These calculated values have been blurred a little, so none is exact.

The approximate DFT-r2SCAN functional places the grain boundary segregation free energy for Ta in the Ru matrix (T = 850 K) at about -0.27 eV.
For the ΔE_seg (bulk reference) of a-Ti0.50Si0.50/Si (contact sample 14, dopant: Sb_Si, plane 3, site 4, NN: 4 Si), approximate r2SCAN (VASP, relaxed) yields about -0.38 eV.
If you need the grain boundary segregation free energy for N in the Ru matrix (T = 400 K), approximate DFT-r2SCAN gives -1.28 eV.
Turning to the Mn-on-Ga or Mn-on-In substitutional defect at the interface of In0.5Ga0.5P on (001) GaAs (2D concentration of 1.56×10¹⁴ atoms per cm²), the approximate DFT-r2SCAN energy on the Ga site in the first atomic layer of In0.5Ga0.5P relative to the main interface site amounts to 0.0 eV.
Approximate r2SCAN+rVV10 W_sep for Pbcn FeAl3Si2(110) on P4mm PbTiO3(100) (remark: this method failed a lab check: work of separation): about 1.58 J m⁻².
For reference, the approximate DFT-r2SCAN work of separation with slabs frozen at the interface geometry for crystalline HfWN2/a-ZrO2, with 7 O/nm² at the interface (remark: a learned potential made the glass) is 4.48 J m⁻².
Approximate HSE06 with spin–orbit coupling puts the hole barrier from MgS0.9375Te0.0625 into ZnSe for MgS0.9375Te0.0625/ZnSe, strained to ZnSe (001) at about -0.8 eV.
Based on approximate DFT-r2SCAN, the energy of segregation to the interface from within GaSb for substitutional N on the Sb site at the InAs/GaSb(001) interface (2D concentration of 0.66×10¹⁴ atoms per cm²) is estimated at about -0.30 eV.
